Estimates for ideal, clean interfaces

{"compound": "I41/amd TiO2(112) on top of P4/nmm SnO(001)", "method": "ML-r²SCAN+rVV10", "work of separation W_sep [J m-2]": 0.47}
{"compound": "I4/m Ba2CaWO6(110) on top of F-43m CdS(100)", "method": "ML-r²SCAN+rVV10", "work of separation W_sep [J m-2]": 1.19}
{"compound": "Pbcn BiVO4(010) on Pnma YAlO3(100)", "method": "ML-r²SCAN+rVV10", "work of separation W_sep [J m-2]": 1.34}
{"compound": "P-3m1 CaMg2As2(10-11) on top of P-3m1 SnSe2(0001)", "method": "ML-r²SCAN+rVV10", "work of separation W_sep [J m-2]": 0.45}
{"compound": "Imma BaAg2(011) on Fdd2 Sr3As4(010)", "method": "ML-r²SCAN+rVV10", "remark": "this method failed a lab check: work of separation", "work of separation W_sep [J m-2]": 0.75}
{"compound": "P6/mmm FeSn(0001) on top of Pnma BaCl2(001)", "method": "ML-r²SCAN+rVV10", "remark": "this method failed a lab check: work of separation", "work of separation W_sep [J m-2]": 0.51}
{"compound": "P-3m1 SnSe2(0001) on top of P21/m PbTi3O7(001)", "method": "ML-r²SCAN+rVV10", "work of separation W_sep [J m-2]": 0.39}
{"compound": "Pnma Ni2Si(001) on Pm-3m Cu3Au(100)", "method": "ML-r²SCAN+rVV10", "work of separation W_sep [J m-2]": 3.43}